At the ML-HSE06 + spin-orbit coupling level, Si/In0.3125Al0.6875As on GaAs(110) (remark: this method failed a lab check) shows an electron barrier from the first layer into the second of 0.44 eV.
According to ML-DFT-r2SCAN, monoclinic Pd2Rh4Sc3 in C2/m has a bulk modulus of 165 GPa.
According to ML-DFT-r2SCAN, monoclinic C3H4N4 in P21/c has an electronic permittivity by r2SCAN of 2.86.
According to ML-DFT-r2SCAN, orthorhombic Fe2Si3Y in Cmcm has a phonon-limited resistivity at 300 K of 50 μΩ cm.